compound & method & remark & predicted Tauc gap [eV] \\
\hline
amorphous Te47Mg26Bi14Zr13 oxide & ML-r2SCAN with HSE06's shift & a learned potential made the glass; this method failed a lab check & 3.80 \\
amorphous Al$_{0.37}$Hf$_{0.26}$Zr$_{0.22}$Mg$_{0.15}$O$_{1.338}$N$_{0.218}$ & ML-r2SCAN with HSE06's shift & a learned potential made the glass; this method failed a lab check & 4.30 \\
amorphous Bi$_{0.79}$Na$_{0.21}$O$_{0.255}$N$_{0.69}$ & ML-r2SCAN with HSE06's shift & a learned potential made the glass; this method failed a lab check & 1.73 \\
amorphous Ge$_{20}$Si$_{7}$Se$_{73}$ & ML-r2SCAN with HSE06's shift & a learned potential made the glass; this method failed a lab check & 1.75 \\